# Surrogate-model predictions

When RhBaSr3O6 (#167) is calculated with ML-HSE, the me* is 4 m0.

When C19H15NO5 (P-1) is calculated with ML-r2SCAN+rVV10, the me* is 9 m0.

When TiNpBa2O6 (#225) is calculated with ML-r²SCAN, the me* is 2.4 m0.

When MgCdSn2P4 (I-4) is calculated with ML-r2SCAN, without spin-orbit coupling, over all directions, the me* is 0.12 m0.

When La2CuGaS5 (Cmc21) is calculated with ML-r2SCAN+rVV10, the me* is 0.6 m0.

We ran ML-r2SCAN+rVV10 on Pr4N2Te3 (#62) and found that its me* is 0.9 m0.

We ran ML-r2SCAN+rVV10 on C2H3N3S (#2) and found that its me* is 5 m0.

We ran ML-r²SCAN on Ba3Cd4Ge3O12Se (#2) and found that its me* is 0.4 m0.

We ran ML-r²SCAN on CoScO4 (#2) and found that its me* is 5 m0.

When CaLaMgNbO6 (F-43m) is calculated with ML-r²SCAN, the me* is 1.6 m0.

We ran ML-r²SCAN on HNaP3 (#69) and found that its me* is 0.4 m0.

When Ag2TaSbO6 (P21/c) is calculated with ML-r²SCAN, the me* is 0.4 m0.

We ran ML-r2SCAN+U on TiTaSi2O7 (C2) and found that its me* is 6 m0.

When Sc4Lu6Ba5O30 (#2) is calculated with ML-r²SCAN, the me* is 2.7 m0.

We ran ML-r²SCAN on HgPa2ZrLa4Ba3O17 (#119) and found that its me* is 1.5 m0.

We ran ML-r2SCAN+rVV10 on C30H32N2O8 (#2) and found that its me* is 8 m0.